{"formula": "Ca7Li8MgN8", "sg": "P42/mmc, No. 131", "xc": "ML-r²SCAN", "electronic permittivity": 5.35}
{"formula": "Y2Sc4Ga3Pt6", "sg": "I-4m2", "xc": "ML-r²SCAN", "predicted band gap [eV]": 0.00}
{"formula": "F9Mg2SnTl3", "sg": "P-3m1, No. 164", "xc": "ML-r²SCAN and HSE06", "static dielectric constant": 36.4}
{"formula": "nickel-tantalum-boron glass (50 at.% Ni, 11 at.% Ta and 39 at.% B)", "xc": "ML-r²SCAN", "remark": "a learned potential made the glass", "formation energy [eV/atom]": -0.21}
{"formula": "S3Te2", "sg": "P-1, No. 2", "case": "Br-for-Te substitution, under the most favorable growth conditions for the defect", "xc": "ML-r²SCAN with HSE06 band edges", "remark": "further charges may be stable", "formation energy with Fermi level in mid gap [eV]": 0.79}
{"formula": "Be6Mg2Se5Te3", "sg": "P4mm, No. 99", "case": "Cl-for-Se substitution", "xc": "ML-DD-RSH-CAM", "remark": "further charges may be stable", "transition level above valence band (+1/0) [eV]": 2.92}
{"formula": "Ta/Mg-doped SiO2 glass (11 cation % Ta and 8 cation % Mg)", "xc": "ML-r²SCAN", "remark": "a learned potential made the glass", "predicted gap with tail states [eV]": 3.94}
{"formula": "(Zr0.49Sn0.28Hf0.23)O2 glass", "xc": "ML-r²SCAN", "remark": "a learned potential made the glass", "static dielectric constant": 19.4}
{"formula": "B2Br8LiNa", "sg": "R3m, No. 160", "xc": "ML-r²SCAN", "mean electron effective mass [m_e]": 1.22}
{"formula": "HfMoRhTi", "sg": "F-43m, No. 216", "xc": "ML-r²SCAN", "plasma frequency [eV]": 5.17}
{"formula": "LuTaO4", "sg": "I41/a", "case": "Cr on Ta's site", "xc": "ML-DD-RSH-CAM", "remark": "further charges may be stable", "transition level above valence band (0/-1) [eV]": 2.26}
{"formula": "CaMgAuGa", "sg": "C2/m", "case": "Au and Mg on each other's sites, charge: 0", "xc": "ML-r²SCAN", "energy to exchange two nearby atoms [eV]": 0.87}